These calculated values have been blurred a little, so none is exact.

In approximate r2SCAN+rVV10 with HSE06 band edges, the n-type Schottky barrier associated with P63/mcm Y5Ge3(0001) on R-3m GeSb2Te4(0001) (remark: this method failed a lab check: a barrier's change between two metals on one substrate) is 0.09 eV.
We report the approximate HSE06 pair binding energy (neutral defects, isolated defects minus complex) for the ($\mathrm{C_{O}}$ + $\mathrm{Sr_{Zr}}$) complex in monoclinic zirconia (P2$_1$/c) (remark: the host may rearrange around Sr_Zr(0)) as 4.23 eV.
Result for the ($\mathrm{As_{Ga}}$ + $\mathrm{B_{Ga}}$) complex in zinc-blende gallium arsenide, approximate HSE06 level, pair binding energy (neutral defects, isolated defects minus complex): -0.42 eV.
At the approximate r2SCAN+rVV10 with HSE06 band edges level, the conduction band offset (film relative to the substrate) for P63/m Ba4Ta2O9(10-12) on I41/amd ZrSiO4(100) is 0.94 eV.
At the approximate r2SCAN+rVV10 with HSE06 band edges level, the conduction band offset (top layer relative to the bottom layer) for a MoTeS/WTeSe van der Waals heterostructure is -1.00 eV.
[approximate HSE06 (Ansatz, unrelaxed, k points: 2, spin: True, spin orbit: False)] The ΔSBH for electrons for the Sb dopant occupying Si site 4 in plane 2 of an amorphous Ti$_{0.50}$Si$_{0.50}$ contact to Si (3 Ti and 2 Si nearest neighbors, sample 11) is -0.10 eV.
Checked the approximate r2SCAN unrelaxed work of separation for the SiO$_2$/Rh interface (remark: a learned potential made the glass) and got about 0.98 J m-2.
Using approximate r2SCAN+rVV10 with HSE06 band edges, we find that the conduction band offset (film relative to the substrate) for scheelite-type CaZnF$_4$(001) covered by orthorhombic CdP$_2$(100) is -0.01 eV.
Turning to the Al$_{0.375}$In$_{0.625}$Sb/InSb heterojunction grown on InSb(001), the approximate HSE06 + SOC conduction band offset (second layer relative to the first layer) amounts to -0.49 eV.
If you need the unrelaxed work of separation for BePt on amorphous HfSiO4 (remark: a learned potential made the glass), approximate r2SCAN gives 1.69 J m-2.
For the ($\mathrm{C_{Ga}}$ + $\mathrm{C_{Ga}}$) complex in hexagonal gallium nitride, the pair binding energy (neutral defects, isolated defects minus complex) expected from approximate HSE06 is 2.5 eV.
For the segregation energy from bulk In$_{0.5}$Ga$_{0.5}$As for interstitial F at the In$_{0.5}$Al$_{0.5}$As/In$_{0.5}$Ga$_{0.5}$As(001) interface (1.44×10¹⁴ per cm²), the approximate HSE06 value is about -0.80 eV.
We report the approximate HSE06 pair binding energy (neutral defects, isolated defects minus complex) for Ti on Si's site next to interstitial N in 4H-SiC (P63mc) (remark: Ti_Si–N_i can rearrange into a lower defect; N_i can rearrange into a lower defect) as 1.20 eV.
With the approximate HSE06 functional, the charge-state transition level (0/-1) under the CBM for the ($\mathrm{Ca_{Al}}$ + $\mathrm{V_{O}}$) complex in sapphire (alumina) works out to 3.44 eV.
Modelling the orthorhombic TiGe$_2$(111)/stannite-type Ag$_2$ZnSnS$_4$(110) contact (remark: this method failed a lab check: a barrier's change between two metals on one substrate) with approximate r2SCAN+rVV10 with HSE06 band edges, one finds that the n-type Schottky barrier is about 0.04 eV.
The table lists the approximate r2SCAN segregation energy relative to bulk silicon for sulfur substituted for germanium or silicon at the interface of Si$_{0.75}$Ge$_{0.25}$ grown on Si(110) (0.6×10¹⁴ per cm²) (remark: the alloy is an ordered stand-in) as about -0.1 eV.
